Calculated results with some random noise added

crystal & symmetry & case & method & remark & result \\
\hline
HfSiO4 & I41/amd & Y on Hf's site next to interstitial H & approximate HSE06 & - & complex binding energy ((Y_Hf–H_i)⁺ formed from Y_Hf⁰ + H_i⁺, isolated defects minus complex) 0.62 eV \\
Si-I & - & substitutional platinum atom paired with a substitutional carbon atom (Pt_Si–C_Si) & approximate HSE06 & - & complex binding energy (neutral defects, isolated defects minus complex) 1.31 eV \\
bixbyite In2O3 & Ia-3 & silicon-on-indium substitution paired with an aluminum-on-indium substitution (Si_In–Al_In) & approximate HSE06 & the host may rearrange around Al_In–Si_In(+3) & complex binding energy ((Al_In–Si_In)³⁺ formed from Al_In⁺ + Si_In⁺ + h⁺, isolated defects minus complex) 0.62 eV \\
wurtzite ZnO & P6_3mc & sodium-on-zinc substitution paired with an indium-on-zinc substitution (Na_Zn–In_Zn) & approximate HSE06 & a level of Na_Zn may be missing & complex binding energy (EF at the VBM, isolated defects minus complex) 0.82 eV \\
diamond (C) & - & hydrogen interstitial defect paired with a substitutional aluminum atom (H_i–Al_C) & approximate HSE06 & - & complex binding energy ((Al_C–H_i)⁻ formed from Al_C⁻ + H_i⁰, isolated defects minus complex) -0.19 eV \\
β-Si3N4 & - & titanium-on-silicon substitution paired with a magnesium-on-silicon substitution (Ti_Si–Mg_Si) & approximate HSE06 & - & complex binding energy ((Mg_Si–Ti_Si)⁰ formed from Mg_Si⁰ + Ti_Si⁰, isolated defects minus complex) 0.9 eV \\
monoclinic HfO2 & P2_1/c & fluorine interstitial defect paired with an aluminum-on-hafnium substitution (F_i–Al_Hf) & approximate HSE06 & Al_Hf–F_i(0) can rearrange into a lower defect; Al_Hf–F_i can rearrange into a lower defect; the host may rearrange around F_i(0); F_i can rearrange into a lower defect & complex binding energy (neutral defects, isolated defects minus complex) 2.13 eV \\
zinc-blende BN & - & silicon-on-boron substitution paired with a carbon-on-boron substitution (Si_B–C_B) & approximate HSE06 & - & complex binding energy ((C_B–Si_B)⁰ formed from C_B⁻ + Si_B⁺, isolated defects minus complex) 2 eV \\